Estimates, from a fitted model

# ML-estimated heat of formation [eV/atom]; ML-estimated Debye θ [K]; ML-estimated atomic volume [Å³]; ML-estimated highest optical phonon frequency [meV]; ML-estimated bulk modulus [GPa]
H10SiCu2P2I2O11: -1.37 297 11.98 399 28.9
Al3ScY3La9S24: -2.22 306 22.6 52.6 73
Mn4Sm: -0.11 300 16.75 31.8 79
PdHgSF: -0.81 171 17.77 55.6 54
Ca0.01Sm0.99CoO2.982: -2.60 480 10.57 83.4 183
Zn3Sr7: -0.12 166 40.9 16.2 18.3
RbYbF4: -3.89 278 16.49 56.7 49.4
AgClO2F2 (space group No. 63): -0.53 160 15.27 116 20.3
niobium monohydride: -0.23 441 10.17 157 175
Rb2NaLuCl6: -2.44 197 29.1 35.4 21.9
LuGaS3 (space group Pnma): -1.59 260 22.3 47.7 55
Zn12Pr: -0.22 358 16.07 30.5 84
CrCoO2 (space group No. 166): -1.77 517 10.16 79.3 179
Co3La (space group No. 225): -0.09 218 15.97 32.7 99
GePd3: -0.49 297 14.40 28.6 176
Ni7Pr2: -0.28 291 14.80 34.0 123